Approximate values from a learned model for possibly hypothetical materials (not calculations)

Compound; Symmetry; Theory; Work function Φ [eV]
(100) Ga6Ir surface; No. 68; ML-DFT (r2SCAN); 4.42